Surrogate-model predictions

estimated r2SCAN+rVV10 gives Pm-3m SrZrO3(110) on Fm-3m Mg2Sn(111) an ideal work of separation (W_sep) of 0.99 J/m². estimated r2SCAN+rVV10 gives Imma SiB3(110) on Fdd2 Ba3P4(010) an ideal work of separation (W_sep) of 1.7 J/m². estimated r2SCAN+rVV10 predicts that YbSi2 (10-11) on Pt3Si (110) has an ideal work of separation (W_sep) of 3.09 J/m². estimated r2SCAN+rVV10 gives TaB (010) on NiSi (011) an ideal work of separation (W_sep) of 4.59 J/m². estimated r2SCAN+rVV10 predicts that YRh2 (100) on GdTaO4 (001) (remark: this method failed a lab check: work of separation) has an ideal work of separation (W_sep) of 2.01 J/m². estimated r2SCAN+rVV10 predicts that CuAu3 (100) on PtGe2 (010) has an ideal work of separation (W_sep) of 2.43 J/m². estimated r2SCAN+rVV10 predicts that I41/amd TiO2(112) on Fm-3m BaO(100) has an ideal work of separation (W_sep) of 0.67 J/m². estimated r2SCAN+rVV10 predicts that Fm-3m YP(100) on Fd-3m LaPt2(110) has an ideal work of separation (W_sep) of 2.13 J/m². estimated r2SCAN+rVV10 predicts that Fm-3m Co(110) on F-43m ZnSe(110) (remark: this method failed a lab check: work of separation) has an ideal work of separation (W_sep) of 1.59 J/m². estimated r2SCAN+rVV10 predicts that ScAlN2 (010) [wurtzite (10-10)] on NaH (100) has an ideal work of separation (W_sep) of 1.02 J/m². estimated r2SCAN+rVV10 gives AgInS2 (110) on Pb2ZrTiO6 (100) [perovskite (110)] an ideal work of separation (W_sep) of 0.87 J/m². estimated r2SCAN+rVV10 gives ZnF2 (100) on OsSi (100) an ideal work of separation (W_sep) of 0.97 J/m². estimated r2SCAN+rVV10 gives hexagonal MoS2 (0001) on CoAsS (010) an ideal work of separation (W_sep) of 0.32 J/m². estimated r2SCAN+rVV10 predicts that Bi2O2Se (103) on Bi2O2Te (103) has an ideal work of separation (W_sep) of 1.2 J/m². estimated r2SCAN+rVV10 predicts that InGaAs2 (001) [zincblende (100)] on rhombohedral CuAlO2 (01-12) has an ideal work of separation (W_sep) of 0.78 J/m². estimated r2SCAN+rVV10 predicts that FeSn (0001) on HfS3 (001) (remark: this method failed a lab check: work of separation) has an ideal work of separation (W_sep) of 1.33 J/m². estimated r2SCAN+rVV10 predicts that MoC (10-10) on ScNi2 (111) has an ideal work of separation (W_sep) of 4.68 J/m². estimated r2SCAN+rVV10 gives ZrGe2 (010) on Ir2Si (001) an ideal work of separation (W_sep) of 3.52 J/m². estimated r2SCAN+rVV10 gives the Bi (0001)/delafossite-structured PdCoO2 (01−12) interface (remark: this method has passed no lab check, and failed one on pairs that react) a separation work of 0.76 J/m². estimated r2SCAN+rVV10 gives tetragonal PbTiO3 (100) on Bi4Te3 (10-11) an ideal work of separation (W_sep) of 0.31 J/m². estimated r2SCAN+rVV10 gives I4/mmm VNi3(001) on Pnma Ni2Si(001) an ideal work of separation (W_sep) of 4.78 J/m². estimated r2SCAN+rVV10 gives Pd3P2S8 (0001) on GaS (0001) an ideal work of separation (W_sep) of 0.12 J/m². estimated r2SCAN+rVV10 gives Cmc21 Sr2Nb2O7(010) on Pm-3m PbTiO3(110) an ideal work of separation (W_sep) of 1.1 J/m². estimated r2SCAN+rVV10 gives P42/mnm IrO2(100) on I4/mmm Hf3Te2(001) an ideal work of separation (W_sep) of 0.55 J/m². estimated r2SCAN+rVV10 gives the Al (001)/rutile-structured SnO2 (100) interface (remark: this method failed a lab check: a work of adhesion's change between two substrates) a separation work of 2.73 J/m². estimated r2SCAN+rVV10 predicts that Cr (100) on ZnSe (110) (remark: this method failed a lab check: work of separation) has an ideal work of separation (W_sep) of 1.36 J/m². estimated r2SCAN+rVV10 gives NbAs (001) on Sr2Ru3O10 (10-1) an ideal work of separation (W_sep) of 4.6 J/m². estimated r2SCAN+rVV10 predicts that Ag2F (01-11) on GaSb (100) (remark: this method failed a lab check: work of separation) has an ideal work of separation (W_sep) of 1.19 J/m². estimated r2SCAN+rVV10 predicts that Pt2Si (101) on Na2Te (110) (remark: this method failed a lab check: work of separation) has an ideal work of separation (W_sep) of 1.06 J/m². estimated r2SCAN+rVV10 predicts that CaF2 (111) on CdO (100) has an ideal work of separation (W_sep) of 0.65 J/m². estimated r2SCAN+rVV10 predicts that Fm-3m Co2MnGe(110) on Pm-3m SrHg(110) has an ideal work of separation (W_sep) of 2.27 J/m². estimated r2SCAN+rVV10 predicts that Ta2N (10-10) on Tm2O2S (01-11) (remark: this method failed a lab check: work of separation) has an ideal work of separation (W_sep) of 2.36 J/m².